Estimated by a model fitted to DFT

ML-r²SCAN run on AlN, vacancy-mediated cadmium diffusion on the aluminum sublattice, 4- charge state finished: migration barrier = 2.37 eV
surrogate r²SCAN run on zinc-blende BAs [#216], migration of the niobium interstitial, 4+ charge state finished: migration barrier = 2.79 eV
ML-estimated r²SCAN run on α-quartz GeO2 [#152], migration of the chromium interstitial, 1+ charge state finished: migration barrier = 0.32 eV
ML-HSE run on Y2O3 [Ia-3], Co migration by the interstitial mechanism, bixbyite, charge +3 finished: migration barrier = 1.63 eV
ML-predicted r²SCAN run on rock-salt ZrN [#225], vacancy-mediated vanadium diffusion on the zirconium sublattice finished: migration barrier = 3.77 eV
ML-estimated r²SCAN run on polar orthorhombic HfO2 [#29], migration of the nitrogen interstitial, 1- charge state finished: migration barrier = 0.85 eV
ML-predicted HSE run on GaSb, migration of the nickel interstitial, 1+ charge state finished: migration barrier = 0.26 eV
ML-r²SCAN run on Si, vacancy-mediated niobium diffusion on the silicon sublattice, 1- charge state finished: migration barrier = 2.15 eV
surrogate r²SCAN run on HfZrO4 [Pc], Cr migration by the interstitial mechanism, ordered ferroelectric, charge +3 finished: migration barrier = 2.73 eV
estimated r²SCAN run on MgO, vacancy-mediated arsenic diffusion on the oxygen sublattice, 1- charge state finished: migration barrier = 4.71 eV
surrogate r²SCAN run on In2O3 [Ia-3], C migration by the vacancy mechanism, bixbyite, on O's site, paired with a vacancy of O, charge 0 finished: migration barrier = 1.96 eV
ML-HSE run on ZnTe [F-43m], Mn migration by the interstitial mechanism, zinc-blende, charge +3 finished: migration barrier = 0.87 eV
ML-r²SCAN run on GaAs, migration of the iron interstitial, neutral charge state finished: migration barrier = 0.49 eV
ML-r²SCAN run on 3C-SiC [#216], vacancy-mediated tantalum diffusion on the carbon sublattice, 4+ charge state finished: migration barrier = 6 eV
ML-predicted r²SCAN run on Sc2O3 [Ia-3], Ge migration by the interstitial mechanism, bixbyite, charge 0 finished: migration barrier = 1.02 eV
ML-estimated r²SCAN run on Pt [Fm-3m], Ag migration by the vacancy mechanism, fcc, on Pt's site, paired with a vacancy of Pt finished: migration barrier = 1.49 eV
ML-HSE run on ordered crystalline InGaZnO4 [#10], migration of the manganese interstitial, 1+ charge state finished: migration barrier = 0.6 eV
ML-predicted r²SCAN run on zinc-blende ZnS [#216], migration of the nitrogen interstitial, neutral charge state finished: migration barrier = 1.52 eV
ML-estimated r²SCAN run on diamond-cubic C [#227], vacancy-mediated bismuth diffusion on the carbon sublattice, 2- charge state finished: migration barrier = 9.5 eV
ML-r²SCAN run on ZnO [P63mc], N migration by the interstitial mechanism, wurtzite, charge -1 finished: migration barrier = 1.57 eV
ML-predicted r²SCAN run on orthorhombic NiSi [#62], migration of the hydrogen interstitial finished: migration barrier = 0.51 eV
ML-predicted HSE run on zinc-blende BN [#216], migration of the iodine interstitial, 3+ charge state finished: migration barrier = 3.82 eV
ML-estimated r²SCAN run on AlAs, migration of the selenium interstitial, 2+ charge state finished: migration barrier = 1.3 eV
ML-predicted HSE run on Ge, migration of the rhenium interstitial, 2+ charge state finished: migration barrier = 1.11 eV